Compound; Space group; Case; Method; Formation energy E_f [eV]
Gd4RuRh; C2/c, No. 15; neutral Rh monovacancy, under rhodium-rich conditions; ML-DFT (r2SCAN); 2.40
Y2AuTe; R-3m, No. 166; neutral Au monovacancy, under gold-rich conditions; ML-r²SCAN+rVV10; 2.23
Y8Bi2TeAs2P2Se; Cm, No. 8; neutral P monovacancy, under phosphorus-rich conditions; ML-DFT (r2SCAN); 4.40
Y2FeGaO6; P2_1/c, No. 14; neutral O monovacancy, under oxygen-rich conditions; ML-r²SCAN+U; 5.17
Cs2K3O; Immm, No. 71; neutral O monovacancy, under oxygen-rich conditions; ML-DFT (r2SCAN); 3.79
CsThMo2O8Cl; P2_1/c, No. 14; neutral O monovacancy, under oxygen-rich conditions; ML-DFT (r2SCAN); 4.63
SrAu2Zn6; P4/mmm, No. 123; neutral Sr monovacancy, under strontium-rich conditions; ML-DFT (r2SCAN); 3.09
CaRhAl; Pnma, No. 62; neutral Rh monovacancy, under rhodium-rich conditions; ML-DFT (r2SCAN); 2.07
BaAgBi2; P4/nmm; neutral Bi vacancy, Bi-rich; ML-r²SCAN+rVV10; 0.67
Y2Nb3Ga4; P2_1/c, No. 14; neutral Nb monovacancy, under niobium-rich conditions; ML-DFT (r2SCAN); 2.42
TlAc(SeO4)2; C2/m, No. 12; neutral Ac monovacancy, under actinium-rich conditions; ML-DFT (r2SCAN); 14.44
Ca4Ta2P; I4_1/amd, No. 141; neutral P monovacancy, under phosphorus-rich conditions; ML-DFT (r2SCAN); 4.02
LiYSiO4; Pnma, No. 62; neutral Y monovacancy, under yttrium-rich conditions; ML-DFT (r2SCAN); 15.19
potassium dithioferrate; R-3m, No. 166; neutral Fe monovacancy, under iron-rich conditions; ML-DFT (r2SCAN); 2.82
Fe5AlS8; P3m1, No. 156; neutral S monovacancy, under sulfur-rich conditions; ML-DFT (r2SCAN); 2.17
Ta3GeO6; R-3, No. 148; neutral O monovacancy, under oxygen-rich conditions; ML-DFT (r2SCAN); 5.37
Ca3GaPC3O12; Cmcm; neutral O vacancy, O-rich; ML-DFT (r2SCAN); 4.28
TcPbP3O9; P-1, No. 2; neutral Pb monovacancy, under lead-rich conditions; ML-DFT (r2SCAN); 2.37
Mg3InN3; P6_3/mmc, No. 194; neutral N monovacancy, under nitrogen-rich conditions; ML-DFT (r2SCAN); 1.35
nickel tantalate; P-1, No. 2; neutral Ni monovacancy, under nickel-rich conditions; ML-r²SCAN+U; 5.14
SrPdGe; P2_13, No. 198; neutral Ge monovacancy, under germanium-rich conditions; ML-DFT (r2SCAN); 2.55
Pb3P; I-4; neutral Pb vacancy, Pb-rich; ML-DFT (r2SCAN); 0.65
Cs12CuAg5BiTa5Te24; F222, No. 22; neutral Ag monovacancy, under silver-rich conditions; ML-DFT (r2SCAN); 1.19
MgFeGe; P4/nmm; neutral Mg vacancy, Mg-rich; ML-DFT (r2SCAN); 1.52